Rough figures, taken from calculations and perturbed at random.

If approximate dielectric-dependent hybrid with spin–orbit coupling is used for the junction between Ba0.5Pb0.5Hf0.75Sn0.25O3 and YLuO3, coherently strained to (001)-oriented Ba0.5Pb0.5Hf0.75Sn0.25O3 (remark: this method failed a lab check: barrier for electrons), the resulting conduction-band edge of the second layer above that of the first layer is 2.0 eV.
System: the junction between GaAsP (93.75% P) and In0.1875Al0.125Ga0.6875P, coherently strained to (110)-oriented GaAs0.125P0.875; functional: approximate HSE06 with spin–orbit coupling; conduction-band edge of the second layer above that of the first layer: 0.0 eV.
For In0.0625Ga0.9375Sb/InAs on InAs(001), the approximate HSE06 with spin–orbit coupling conduction-band edge of the second layer above that of the first layer is about -0.97 eV.
For the junction between AlGaAs (75% Al) and AlAs, coherently strained to (001)-oriented Al0.75Ga0.25As, the conduction-band edge of the second layer above that of the first layer at the approximate HSE06 with spin–orbit coupling level of theory is 0.0 eV.
Result for the junction between GaN and InAlN (25% In), coherently strained to (0001)-oriented Mg0.0625Zn0.9375O, approximate HSE06 with spin–orbit coupling level, conduction-band edge of the second layer above that of the first layer: 0.28 eV.
The approximate HSE06 with spin–orbit coupling conduction-band edge of the second layer above that of the first layer for CdS/ZnSe0.8125Te0.1875 on InP(001) is about 0.52 eV.
If you need the conduction-band edge of the second layer above that of the first layer for the junction between GaAsSb (93.75% Sb) and InP, coherently strained to (001)-oriented InP, approximate HSE06 with spin–orbit coupling gives -0.59 eV.
Applied to the junction between SiGe (50% Ge) and SiGe (93.75% Ge), coherently strained to (001)-oriented Si0.5Ge0.5, approximate HSE06 with spin–orbit coupling gives the conduction-band edge of the second layer above that of the first layer as 0.36 eV.
We report the approximate HSE06 with spin–orbit coupling conduction-band edge of the second layer above that of the first layer for the junction between InAs and GaAsSb (81.25% Sb), coherently strained to (001)-oriented GaSb as 0.7 eV.
[approximate HSE06 with spin–orbit coupling] The conduction-band edge of the second layer above that of the first layer for the junction between ZnO and MgZnO (12.5% Mg), coherently strained to (0001)-oriented ZnO is 0.27 eV.
The approximate HSE06 with spin–orbit coupling value of the conduction-band edge of the second layer above that of the first layer for the junction between InAsP (6.25% P) and InAsP (50% P), coherently strained to (110)-oriented InAs0.9375P0.0625 is 0.14 eV.
Next is the junction between Al0.625Ga0.375As0.375P0.625 and In0.25Ga0.75As0.25P0.75, coherently strained to (110)-oriented GaP, where approximate HSE06 with spin–orbit coupling puts the conduction-band edge of the second layer above that of the first layer at -0.06 eV.
Next is the junction between Al0.75Ga0.25As0.5625Sb0.4375 and In0.4375Al0.375Ga0.1875As, coherently strained to (001)-oriented InP, where approximate HSE06 with spin–orbit coupling puts the conduction-band edge of the second layer above that of the first layer at -0.51 eV.
